| Crystal | Space group | Case | Functional | Remark | Result |
|---|---|---|---|---|---|
| RbPrIn2Br6 | P63mc | - | ML-HSE06 | 4f levels left out | estimated bandgap 3.85 eV |
| TcSrO4Cl | C2/m, #12 | - | ML-r2SCAN+rVV10 | - | electron effective mass m* 4.3 m₀ |
| CdNa2TeS | Ima2, #46 | sulfur vacancy, in the growth that favours it most | ML-r2SCAN+rVV10 with HSE06 band edges | further charges may be stable | formation energy ΔE_f with the Fermi level at the center of the bandgap 1.16 eV |
| C20H18S2 | Cmc21, #36 | - | ML-r2SCAN+rVV10 | without LO-TO splitting | highest Γ-point phonon frequency 3147 cm^-1 |
| Ni with Mg in solid solution (550 K) | - | - | ML-r2SCAN | - | grain boundary segregation free energy -0.58 eV |
| Si0.27As0.09Se0.64 glass | - | - | ML-r2SCAN with HSE06's shift | a learned potential made the glass; this method failed a lab check | estimated Tauc optical gap 2.31 eV |
| Al2SrSi2 | I4/mmm, #139 | (101)-oriented surface | ML-r2SCAN | - | vacuum work function 3.35 eV |
| TiMoSi6 | P4/mmm | (311) surface | ML-r2SCAN | - | vacuum work function 4.41 eV |
| MgCdS2 | P-4m2 | - | ML-r2SCAN | - | isotope-pure κ_ph at T = 300 K, averaged over directions (BTE, r2SCAN) 11.5 W/mK |
| SnTiO3 | P21/m, #11 | niobium dopant on a titanium site | ML-HSE06 | further charges may be stable | (+/0) donor level above the valence band 2.19 eV |
| sodium fluorotitanate (Na2TiF6) | P42/mnm, #136 | - | ML-r2SCAN | without LO-TO splitting | highest Γ-point phonon frequency 639 cm^-1 |
| Hg2BH21C14O8 | C2/m, #12 | - | ML-r2SCAN+rVV10 | - | formation enthalpy -0.45 eV atom⁻¹ |
| La3ScO6 | R-3, #148 | - | ML-HSE06 | - | estimated bandgap 5.54 eV |
| amorphous B84Sr16 oxide | - | - | ML-r2SCAN+rVV10 | a learned potential made the glass | Young's modulus E 47.5 GPa |
| BaSi6 contact to Si(001), with Ti segregation | - | - | ML-r2SCAN | - | specific interface energy γ_i 0.16 J m-2 |
| LaAg4In | F-43m | - | ML-r2SCAN | - | K_0 84 GPa |